A fitted model's guesses for real and hypothetical materials:

- film of orthorhombic La<sub>4</sub>O<sub>4</sub>Se<sub>3</sub>(100) on tetragonal Cu<sub>2</sub>MgSiS<sub>4</sub>(001): ML-r2SCAN+rVV10 with HSE06 band edges VBO (film − the substrate) -0.03 eV
- film of cubic YNiBi(110) on triclinic HfZrO<sub>4</sub>(001) [baddeleyite (001)]: ML-r2SCAN+rVV10 with HSE06 band edges VBO (film − the substrate) 4.36 eV
- Si<sub>0.6</sub>Sr<sub>0.4</sub>O<sub>0.8</sub>N<sub>0.53</sub> glass: ML-r2SCAN meta-GGA (remark: a learned potential made the glass) predicted band gap E<sub>g</sub> including band-tail states 3.06 eV
- Ge<sub>24</sub>Si<sub>22</sub>Te<sub>54</sub> glass (at.%): ML-r2SCAN+rVV10 (remark: a learned potential made the glass) per-atom formation energy 0.06 eV per atom
- AgMnScO<sub>4</sub> in P2/m, monoclinic: ML-r2SCAN+U bulk modulus B 107 GPa
- Mg4BeHg4Te3Se6 in Pbcn: ML-r2SCAN and r2SCAN+rVV10 static k value 12.0
- Fm-3m RbI(100) on P2/c GdTaO4(010): ML-r2SCAN+rVV10 with HSE06 band edges (remark: 4f levels left out) VBO (film − the substrate) 1.73 eV
- TaPd in Cmcm, orthorhombic, (111)-oriented surface: ML-r2SCAN meta-GGA E<sub>vac</sub> − E<sub>F</sub> 4.53 eV
- film of TaC on diamond(110): ML-r2SCAN meta-GGA interface energy 4.62 J/m2
- CaAlMgTaO<sub>6</sub> in Pc, monoclinic: ML-r2SCAN meta-GGA high-frequency dielectric constant 3.91
- Pa<sub>2</sub>MoCu in P4/mmm, tetragonal: ML-r2SCAN, quasi-harmonic to first order mean linear thermal expansion coefficient at 300 K from r2SCAN 8.8 ppm/°C
- Bi(01-12)–1L GaTe interface: ML-r2SCAN+rVV10 with HSE06 band edges (remark: this method failed a lab check) n-type SBH 0.59 eV
- amorphous Sn80Ca10Pt10 oxide: ML-r2SCAN+rVV10 (remark: a learned potential made the glass) Young modulus 118 GPa
- Ag<sub>4</sub>Ni<sub>5</sub> in I4/mmm, tetragonal, (110)-oriented surface: ML-RPBE DFT-RPBE adsorption energy E<sub>ads</sub> of H -0.29 eV
- cubic LaS(100) on rhombohedral InGaZnO<sub>4</sub>(11-20): ML-r2SCAN+rVV10 with HSE06 band edges (remark: this method failed a lab check) n-type SBH -0.26 eV
- MgPbO<sub>3</sub> in Pnma, orthorhombic: ML-HSE06 hybrid DFT ΔE<sub>f</sub> -1.50 eV per atom
- Ba<sub>3</sub>Tl<sub>2</sub>Fe<sub>2</sub>O<sub>5</sub>C<sub>2</sub> in I4/mmm, tetragonal, (001)-oriented surface, from the bulk band edges: ML-r2SCAN meta-GGA valence band maximum below the vacuum level 3.55 eV
- HfPd3 on Si(111): ML-r2SCAN with HSE06 band edges (remark: this method failed a lab check) n-type SBH 0.61 eV
- film of trigonal SrMg<sub>2</sub>Sb<sub>2</sub>(0001) on B1 MgO(100): ML-r2SCAN+rVV10 with HSE06 band edges VBO (film − the substrate) 3.51 eV
- LaYTi<sub>2</sub>S<sub>6</sub> in P2<sub>1</sub>/m, monoclinic, (102)-oriented surface: ML-r2SCAN meta-GGA surface formation energy 0.68 J/m2
- Ba<sub>0.5</sub>Sr<sub>0.5</sub>TiO<sub>3</sub>/Sr<sub>0.5</sub>Pb<sub>0.5</sub>SnO<sub>3</sub> on SrSnO<sub>3</sub>(001): an ML model of a dielectric-dependent hybrid + SOC (remark: this method failed a lab check) CBO (second layer − the first layer) 0.25 eV
- UV3Cl7 in Cm, #8: ML-r2SCAN+U hole effective mass 17.6 m_0
- FeCuAl<sub>2</sub> in P4/mmm, tetragonal, (110)-oriented surface: ML-r2SCAN meta-GGA E<sub>vac</sub> − E<sub>F</sub> 4.67 eV
- zinc germanium dinitride in I-42d, tetragonal, native Ge interstitial (Ge<sub>i</sub>): ML-HSE06 hybrid DFT (remark: further charges may be stable) (0/+) charge transition level above the VBM 2.73 eV